Estimates, from a fitted model

# ML-estimated workfunction [electron volts]; ML-estimated energy of formation [eV/atom]; ML-estimated coefficient of thermal conductivity [W/m·K]; ML-estimated Debye temperature [K]; ML-estimated compression modulus [GPa]
CuSr: 2.66 -0.06 50.0 170 23.6
Pr$_{0.5}$Ni$_{0.5}$B$_{5.87}$ (Pm$\bar{3}$m, no. 221): 3.74 -0.35 39.7 860 194
CdCu$_{3}$C$_{6}$S$_{6}$N$_{6}$Cl$_{2}$: 5.35 0.04 1.72 210 17.3